# Values estimated by a neural network for known or invented materials (not first-principles results)

Pd12Au6As (R-3) by ML-r2SCAN → plasma frequency 3.5 eV
a-Ge–Te–Se (29 at.% Ge, 55 at.% Te and 16 at.% Se) by ML-r2SCAN (remark: a learned potential made the glass) → static dielectric constant 21
LaMnGe2 (Cmcm), (150) surface by ML-r2SCAN → adsorption energy of OH by r2SCAN -1.3 eV
a-Sn–Se (16 at.% Sn and 84 at.% Se) by ML-r2SCAN (remark: a learned potential made the glass) → static dielectric constant 10
CdS (F-43m), (110) surface by ML-RPBE → adsorption energy of CH3 by RPBE 1.8 eV
BaRhGe2 (Cmmm) by ML-r2SCAN → bulk modulus 73 GPa
SrRu (Pnma) by ML-r2SCAN → phonon-limited resistivity at 300 K 51 μΩ cm
In5Se6 (C2/m) by ML-r2SCAN → shear modulus 26 GPa
hafnium (Hf) (P6_3/mmc), platinum dissolved at low concentration by ML-r2SCAN → heat of solution from its element -1.0 eV
strontium metavanadate (SrV2O6) (P-31m), V–Sr exchange defect, charge: 0 by ML-r2SCAN → energy to exchange two nearby atoms 4.7 eV
Ca5Mn2CdBr16 (P-43n) by ML-r2SCAN+U+rVV10 → formation energy -1.8 eV/atom
CsBaBr3 (P-1) by ML-HSE06 → predicted band gap 5.5 eV
Al7In5As6P6 (I-42d), Cd on In's site by ML-HSE06 (remark: further charges may be stable) → transition level above valence band (0/-1) 0.1 eV
kesterite Ag2ZnGeSe4, Sb-on-Ge substitution by ML-r2SCAN with HSE06 band edges (remark: further charges may be stable) → transition level above valence band (+1/0) 0.9 eV
La5InSe8 (I-4) by ML-HSE06 → predicted band gap 1.5 eV
a-Ge–Te–S (44 at.% Ge, 32 at.% Te and 24 at.% S) by ML-r2SCAN+rVV10 (remark: a learned potential made the glass) → Young's modulus 27 GPa